Estimates for ideal, clean interfaces

{"compound": "fcc cobalt(111) on top of niobium carbide (100)", "method": "estimated r2SCAN+rVV10", "ideal work of separation (W_sep) [J/m^2]": 3.25}
{"compound": "Nb5Te4(100) on top of lead sesquioxide (10-2)", "method": "estimated r2SCAN+rVV10", "remark": "this method failed a lab check: work of separation", "ideal work of separation (W_sep) [J/m^2]": 0.7}
{"compound": "nickel(100) on top of iridium monosilicide (101)", "method": "estimated r2SCAN+rVV10", "ideal work of separation (W_sep) [J/m^2]": 4.15}
{"compound": "iron platinum (101) on top of sodium chloride (100)", "method": "estimated r2SCAN+rVV10", "remark": "this method failed a lab check: work of separation", "ideal work of separation (W_sep) [J/m^2]": 0.4}
{"compound": "LaMg(100) on top of AgIn5Se8(001)", "method": "estimated r2SCAN+rVV10", "remark": "this method failed a lab check: work of separation", "ideal work of separation (W_sep) [J/m^2]": 2.97}
{"compound": "tantalum dioxide (101) on top of PtCoO2(0001)", "method": "estimated r2SCAN+rVV10", "ideal work of separation (W_sep) [J/m^2]": 4.96}
{"compound": "AgMg(110)/tantalum pentoxide (111) (B-type pentoxide type)", "method": "estimated r2SCAN+rVV10", "remark": "this method failed a lab check: a work of adhesion's change between two substrates", "separation work [J/m^2]": 1.14}
{"compound": "NbRu(101) on top of KNdS2(10-11)", "method": "estimated r2SCAN+rVV10", "remark": "this method failed a lab check: work of separation", "ideal work of separation (W_sep) [J/m^2]": 1.3}
{"compound": "scandium chloride (0001) on top of cesium hydride (100)", "method": "estimated r2SCAN+rVV10", "ideal work of separation (W_sep) [J/m^2]": 0.22}
{"compound": "Pmmn TaNi3(001) on Fm-3m KI(100)", "method": "estimated r2SCAN+rVV10", "remark": "this method failed a lab check: work of separation", "ideal work of separation (W_sep) [J/m^2]": 0.57}
{"compound": "Pm-3m Fe4N(100) on Pm-3m KMgF3(100)", "method": "estimated r2SCAN+rVV10", "remark": "this method failed a lab check: work of separation", "ideal work of separation (W_sep) [J/m^2]": 1.1}
{"compound": "Pd3Sn(111) on top of tungsten disulfide (0001)", "method": "estimated r2SCAN+rVV10", "remark": "this method failed a lab check: work of separation", "ideal work of separation (W_sep) [J/m^2]": 0.71}
{"compound": "tetragonal molybdenum dioxide (001) on top of lithium chloride (100)", "method": "estimated r2SCAN+rVV10", "remark": "this method failed a lab check: work of separation", "ideal work of separation (W_sep) [J/m^2]": 1.23}
{"compound": "nickel monoaluminide (110) on top of Zr3GeO8(103)", "method": "estimated r2SCAN+rVV10", "remark": "this method failed a lab check: work of separation", "ideal work of separation (W_sep) [J/m^2]": 1.91}
{"compound": "R-3m CuRhO2(10-11) on I-42d MgGeAs2(001)", "method": "estimated r2SCAN+rVV10", "ideal work of separation (W_sep) [J/m^2]": 2.13}
{"compound": "NdPt2(110) on top of nickel monoaluminide (110)", "method": "estimated r2SCAN+rVV10", "ideal work of separation (W_sep) [J/m^2]": 2.98}
{"compound": "Pm-3m VTc(100) on Im-3m Na(100)", "method": "estimated r2SCAN+rVV10", "ideal work of separation (W_sep) [J/m^2]": 1.28}
{"compound": "nickel nitride (10-11) on top of Ti2InN(0001)", "method": "estimated r2SCAN+rVV10", "ideal work of separation (W_sep) [J/m^2]": 4.85}
{"compound": "gallium arsenide (110) on top of osmium diantimonide (110)", "method": "estimated r2SCAN+rVV10", "ideal work of separation (W_sep) [J/m^2]": 0.68}
{"compound": "YCu5(10-10) on top of LaCu2(10-11)", "method": "estimated r2SCAN+rVV10", "ideal work of separation (W_sep) [J/m^2]": 2.39}
{"compound": "Fm-3m Co2FeAl(111) on Pm-3m CoGa(110)", "method": "estimated r2SCAN+rVV10", "ideal work of separation (W_sep) [J/m^2]": 3.37}
{"compound": "I4/mcm Ni2B(110) on C2/m Nb6C5(110)", "method": "estimated r2SCAN+rVV10", "ideal work of separation (W_sep) [J/m^2]": 4.13}
{"compound": "Y2BiO2(101) on top of ZrMo2(110)", "method": "estimated r2SCAN+rVV10", "ideal work of separation (W_sep) [J/m^2]": 2.35}
{"compound": "rhenium(10-10) on top of dimolybdenum boride (211)", "method": "estimated r2SCAN+rVV10", "ideal work of separation (W_sep) [J/m^2]": 5.37}